AuNb/a-ZrO2 by ML-DFT-r2SCAN (remark: a learned potential made the glass) → unrelaxed work of separation 1.60 J m-2
strontium thulium mercury oxide Sr2TmHg4O8 in #65 by ML-DFT-HSE06 (remark: 4f levels left out) → predicted band gap 0.03 eV
hafnium nitride Hf5N4 in #65, (010) face by ML-DFT-r2SCAN → E_surf 1.65 J m-2
scandium magnesium nitride Sc3Mg7N2 in #166, (11-20) face by ML-DFT-r2SCAN → E_surf 0.97 J m-2
iron cobalt boride Fe3Co2B2 in #65, (131) face by ML-DFT-r2SCAN → work function φ 4.68 eV
Hg2Sb2O7 in Fd-3m by ML-DFT-r2SCAN → ε∞ 5.11
non-crystalline P0.75Al0.13Ta0.08Sr0.04O2.31 by ML-r²SCAN+rVV10 (remark: a learned potential made the glass) → E_form -2.55 eV per atom
IrTe2 contact to 1L-HfSe2 by ML-r²SCAN+rVV10 → unrelaxed work of separation W_sep 0.28 J m-2
MoZn3 intermetallic in #221, (221) face by ML-DFT-r2SCAN → E_surf 2.16 J m-2
ordered Y2Si0.5Ge0.5O5 in #2 by ML-DFT-HSE06 (remark: without LO-TO splitting) → highest phonon wavenumber at q = 0 (without LO–TO splitting) 984 1/cm
β-Al1.5In0.25Ga0.25O3/β-Al1.25In0.5Ga0.25O3 on a (001) β-Ga2O3 substrate by an ML model of a dielectric-dependent hybrid with spin–orbit coupling (remark: this method failed a lab check) → valence band offset (β-Al1.5In0.25Ga0.25O3 relative to β-Al1.25In0.5Ga0.25O3) -0.19 eV
β-Al0.25Ga1.75O3/β-Al0.75In0.5Ga0.75O3 on β-Al0.75Ga1.25O3(001) by an ML model of a dielectric-dependent hybrid with spin–orbit coupling (remark: this method failed a lab check) → valence band offset (β-Al0.25Ga1.75O3 relative to β-Al0.75In0.5Ga0.75O3) -0.20 eV
magnesium beryllium hydride MgBeH4 in #167, 300 K by ML-DFT-r2SCAN → κ_lat without phonon-isotope scattering 11.6 W m⁻¹ K⁻¹
InAs/In0.1875Al0.8125As0.625Sb0.375 on InP(001) by ML-HSE06 with spin–orbit coupling (remark: this method failed a lab check) → conduction band offset (In0.1875Al0.8125As0.625Sb0.375 relative to InAs) 1.15 eV
β-(Al0.25Sc0.75)2O3/β-(Al0.375Ga0.625)2O3 on a (−201) β-Ga2O3 substrate by an ML model of a dielectric-dependent hybrid with spin–orbit coupling (remark: this method failed a lab check) → valence band offset (β-Al0.5Sc1.5O3 relative to β-Al0.75Ga1.25O3) 0.06 eV
Sb (0001)–Sn-terminated CaSnO3 (010) interface by ML-r²SCAN+rVV10 (remark: this method failed a lab check) → interfacial work of separation 0.57 J m-2